Estimates, from a fitted model

Columns: ML-estimated resistivity [μΩ·cm]; ML-estimated bulk modulus [gigapascals]; ML-estimated enthalpy of formation [eV/at.]
Zr<sub>2</sub>SiSe: 71, 126, -1.26
iron monoantimonide: 265, 84, -0.08
Eu<sub>3</sub>Te<sub>4</sub> [No. 12]: 457, 39.9, -1.71
Te2Pt3: 33.4, 121, -0.28
Rh<sub>4</sub>Ca<sub>2</sub>O: 48.6, 146, -0.90
Si<sub>2</sub>AlMo<sub>2</sub>: 86, 193, -0.44
LaSiRh [No. 62]: 119, 99, -0.99
Os<sub>2</sub>BaAs<sub>2</sub>: 97, 84, -0.45
Sn<sub>3</sub>MnCa<sub>5</sub>: 165, 44.2, -0.62
PrB<sub>2</sub>Rh<sub>2</sub>: 47.6, 159, -0.70
CsYbGe<sub>3</sub>: 98, 33.0, -0.48
Ce<sub>0.45</sub>La<sub>0.55</sub>B<sub>6</sub>: 21.7, 179, -0.55
Cu<sub>3</sub>S<sub>4</sub>: 152, 65, -0.22
GdSnP2: 84, 72, -0.86
Zn2Re2O7: 284, 209, -1.66
Cr<sub>2</sub>Pd<sub>3</sub>: 29.1, 161, -0.11
Ni<sub>4</sub>Pr<sub>4</sub>O: 86, 75, -0.82
Rh<sub>2</sub>Mg<sub>4</sub>Zr<sub>5</sub>: 64, 88, -0.37
CsNd<sub>2</sub>P<sub>4</sub>Ru<sub>4</sub>: 76, 73, -0.97